Values estimated by a neural network for real and hypothetical materials (not calculations)

ML-r2SCAN meta-GGA predicts that the GaN (10-10)–NbS interface has an interface energy of 1.04 J/m².
ML-r2SCAN meta-GGA gives Ta3NbCo (C2/m, no. 12) a shear modulus of 69 GPa.
ML-HSE06 with spin–orbit coupling predicts that a GaAs/In0.625Ga0.375As0.8125P0.1875 heterostructure on GaAs0.5625P0.4375(001) (remark: this method failed a lab check) has a hole barrier from the first layer into the second of -0.14 eV.
ML-r2SCAN meta-GGA predicts that Sr3Fe/a-ZrO2 (remark: a learned potential made the glass; this method failed a lab check) has an effective work function of 3.55 eV.
ML-r2SCAN+rVV10 with HSE06 band edges predicts that a film of Sr3P2O8 (0001) (R-3m) on CdS (10-10) (P6_3mc) has a valence offset (film less substrate) of -0.83 eV.
ML-r2SCAN meta-GGA gives SrLiCaReO6 (Cm) (remark: without LO-TO splitting) a highest zone-center phonon frequency of 859 cm⁻¹.
ML-r2SCAN meta-GGA gives LiMg2Ni3 (P-42m, no. 111) (remark: without LO-TO splitting) a highest zone-center phonon frequency of 384 cm⁻¹.
ML-r2SCAN meta-GGA predicts that a (110)-oriented surface of ordered Hg0.75Zn0.25Te (P-43m, no. 215) has an adsorption energy of NH3 by r2SCAN of -0.71 eV.
an ML model of a dielectric-dependent hybrid with spin–orbit coupling gives a β-Al0.25In0.25Ga1.5O3/β-AlGa0.75In0.25O3 heterostructure on β-Al0.25In0.25Ga1.5O3(010) (remark: this method failed a lab check) a hole barrier from the first layer into the second of 0.09 eV.
ML-r2SCAN+rVV10 gives the β-gallia-type Ga2O3 (100)–CuAu (101) interface (remark: this method failed a lab check) a work of separation of 0.74 J/m².
ML-r2SCAN on a learned potential's paths gives migration of the Pt vacancy in Pt7Al5 (C2/m, no. 12) (path: the easiest) a migration barrier of 1.47 eV.
ML-r2SCAN+rVV10 gives the Sn (100)–1L-Bi2Te3 interface a unrelaxed work of separation of 0.40 J/m².
ML-r2SCAN meta-GGA predicts that a neutral Gd-site vacancy (V(Gd)) in GdZr (Pm-3m, no. 221) (under gadolinium-rich conditions) has a formation energy of 2.05 eV.
ML-r2SCAN meta-GGA predicts that Ca2Cu4Si7Pd8 (Imm2, no. 44) has a shear modulus of 50 GPa.
ML-r2SCAN+rVV10 predicts that Na8Mg3BeBr16 (Pbam) has a shear modulus of 12.4 GPa.
ML-DFT (PBEsol) predicts that Pd2AuAl3 (P4/mmm) has a formation energy of -0.71 eV per atom.
ML-BEEF-vdW, on RPBE's structures predicts that the (010) surface of LiMg2InS4 (Cm) has an adsorption energy of HCOO by BEEF-vdW of -0.90 eV.
ML-r2SCAN+U gives CaMn2Ge4O12 (P1, no. 1) a hole mass of 6.4 m_e.
ML-r2SCAN meta-GGA predicts that amorphous Al35Si33B25Zr7 oxide (remark: a learned potential made the glass) has a static dielectric constant of 5.67.
ML-r2SCAN meta-GGA gives MgZn2BeS4 (I-42m, no. 121) (remark: without LO-TO splitting) a highest zone-center phonon frequency of 498 cm⁻¹.
ML-r2SCAN meta-GGA predicts that Ba3Fe3Zn (Imm2, no. 44) has a bulk modulus of 22.5 GPa.
ML-r2SCAN+rVV10 gives LaAlO3 (110) (Pm-3m) grown on La2SiO5 (100) (P2_1/c) (remark: this method failed a lab check) a work of separation of 1.26 J/m².
ML-HSE06 hybrid DFT predicts that Rb2I4O11 (P2_1/c, no. 14) has a predicted band gap of 4.39 eV.
ML-r2SCAN+rVV10 predicts that (Pb3H5ON2)(NO3) (Cc, no. 9) has a hole mass of 2.31 m_e.
ML-RPBE gives a (001)-oriented surface of MnCuSiN (P4/nmm, no. 129) an adsorption energy of CH3 by RPBE of 0.75 eV.
ML-r2SCAN with HSE06 band edges gives a La-on-K substitution (La(K)) in potassium hexafluoroarsenate (KAsF6) (R-3m, no. 166) (at the defect's most favorable μ limit) (remark: further charges may be stable) a formation energy with Fermi level in mid gap of 0.35 eV.
ML-r2SCAN with HSE06 band edges predicts that Cr on Y's site in Ba2YSbO6 (Fm-3m) (in the growth that favours it most) (remark: further charges may be stable) has a formation energy with Fermi level in mid gap of 0.40 eV.
ML-r2SCAN meta-GGA predicts that the (110) surface of Cs2FeGaCl6 (Fm-3m) has an ionization potential of 5.68 eV.
ML-r2SCAN, quasi-harmonic to first order predicts that Al18O21N4 (R32) has a mean linear thermal expansion at 300 K by r2SCAN of 4.7 10⁻⁶/K.
ML-HSE06 hybrid DFT gives interstitial Cd in Mg2Cd3TeS4 (Cm) (remark: further charges may be stable) a transition level above valence band (0/-1) of 1.96 eV.
ML-r2SCAN+rVV10 with HSE06 band edges predicts that P-3m1 BaMg2P2(0001) on I4/mcm TlSe(110) has a valence offset (film less substrate) of -0.24 eV.
ML-r2SCAN+rVV10 predicts that SmCd2ScS5 (Cmc2_1, no. 36) (remark: 4f levels left out) has a predicted band gap of 1.87 eV.